Estimates, from a fitted model

For each compound: ML-estimated thermal conductivity [W/mK]; ML-estimated linear thermal expansion coefficient [ppm/K]
Dy3 Fe1 O6 4.0 8.4
Bi4 Li14 O13 2.0 19.6
Cs2AgBiH6 0.9 28.3
LiMgTe 3.3 22.1
Ca2 Li3 O6 Te1 2.1 17.2
Si1 Zn2 9 13.6
Sc0.5Yb1.5Si2O7 3.9 4.4
Fe1.88Mg0.12SiO4 3.0 8.2
CuCo$_{0.46}$Sn$_{1.54}$S$_4$ 1.0 11.9
SrIrSb 7.8 11.9
Co3 Sb4 Zr3 6.1 10.0
Cd0.69Sr0.31F2 2.0 18.0
Al1 Nd1 S3 1.4 12.6
Ge2 Mn3 P4 6.5 12.4
Cu$_2$Ga$_{0.14}$Ge$_{0.86}$Se$_3$ (#44) 1.6 9.7
YNbIn6Ge3O19 2.3 7.0